## amorphous La₀.₆₇Ta₀.₁₈Ti₀.₁₅Ox
ML-r2SCAN+rVV10 results
remark: a learned potential made the glass
modulus of elasticity: 87 GPa

## amorphous Co43Ti28Ta12Fe17
ML-r2SCAN results
remark: a learned potential made the glass; the modulus is about 15% above a fully relaxed glass's
modulus of elasticity: 137 GPa

## amorphous Fe–Ta–Si–B (51 at.% Fe, 4 at.% Ta, 6 at.% Si and 39 at.% B)
ML-r2SCAN results
remark: a learned potential made the glass; the modulus is about 15% above a fully relaxed glass's
modulus of elasticity: 224 GPa

## amorphous Co–Al–B (81 at.% Co, 12 at.% Al and 7 at.% B)
ML-r2SCAN results
remark: a learned potential made the glass; the modulus is about 15% above a fully relaxed glass's
modulus of elasticity: 154 GPa